To the reader: each result here is what a machine-learned model estimates the named functional would give, not a calculation or measurement. Some random noise has been added.

The table lists the estimated HSE06 neutral-pair binding energy for Fe occupying one La site in the first coordination shell of In substituting for La in La2O3 as 0.4 eV.
[estimated HSE06] The binding energy (separated minus paired, all defects neutral) for the Ta_Zr substitutional defect as a nearest neighbour of the Co_i defect in ZrSiO4 (I41/amd) is 0.4 eV.
Entry for a pair of adjacent defects in polar orthorhombic HfO2 comprising Si at a site normally held by Hf and interstitial Nb: estimated HSE06 association energy (energy released on pairing, with all species neutral) = 3.45 eV.
Result for the V_Be defect adjacent to the vanadium-on-Be substitution in wurtzite BeO, estimated HSE06 level, pair dissociation energy (energy needed to split the neutral pair into isolated neutral defects): 7.28 eV.
Question: For the nearest-neighbour pair of O on the F sublattice and the O_F substitutional defect in fluorite CaF2, what is the binding energy (cost of moving the two defects far apart, all species neutral) in estimated HSE06? Answer: 1.17 eV.
In the case of Ti at a site normally held by Zn directly beside a vacant Zn site in ZnSe (remark: all defects neutral), the pairwise binding energy from estimated HSE06 is about 3.14 eV.
Note on one Au atom in place of a host Si atom directly beside one Ca atom in place of a host Si atom in 3C-SiC (remark: all defects neutral): binding energy with estimated HSE06 is 0.31 eV.
When the 1NN complex of one Ti atom in an interstitial position with a single Si atom replacing As in InGaAs2 is treated with estimated HSE06, the binding energy (neutral pair relative to its separate neutral parts, positive if bound) is 1.48 eV.
System: fluorite CeO2 with a single Mn interstitial sitting right next to Al at an interstitial site; functional: estimated HSE06; binding energy (separated minus paired, all defects neutral): 0.9 eV.
For monolayer WS2 containing the C-on-S substitution and Sr substituting for W as nearest neighbours, we find the estimated HSE06 binding energy (separated minus paired, all defects neutral) to be 1.43 eV.
Question: For a pair of adjacent defects in zinc-blende ZnSe comprising Be substituting for Zn and the P_Se substitutional defect, what is the neutral-pair binding energy (positive when the pair is more stable than its separate neutral parts) in estimated HSE06? Answer: 0.9 eV.
Using estimated HSE06, we find that the neutral-pair binding energy for In0.5Ga0.5As, with In and Ga in alternate (001) planes (the real alloy is mostly random) in which the V_Ga defect has captured an extra Li atom between lattice sites is about 2.0 eV.
At the estimated HSE06 level, the neutral-pair binding energy for the Cu interstitial and an extra Ta atom between lattice sites on neighbouring sites in SnO2 is -0.5 eV.
Property: defect-pair binding energy; system: InP containing As substituting for In and the Mn_In substitutional defect as nearest neighbours (remark: all defects neutral); estimated HSE06 value: 1.1 eV.
Modelling a single Cl atom replacing O next to vanadium at an interstitial site in La2O3 (P-3m1) with estimated HSE06, one finds that the neutral-pair binding energy is about 0.5 eV.
Applied to C on the Se sublattice as a nearest neighbour of a single Cu interstitial in ZnSe (remark: all defects neutral), estimated HSE06 gives the pairwise binding energy as about 2.9 eV.
This section concerns the nearest-neighbour pair of one Te atom in place of a host C atom and the Cl interstitial in C (Fd-3m) (remark: all defects neutral), whose defect-pair binding energy in estimated HSE06 is about 3.42 eV.
Next is P occupying one O site next to the Au_i defect in rutile TiO2 (remark: all defects neutral), where estimated HSE06 puts the pairwise binding energy at 2.3 eV.
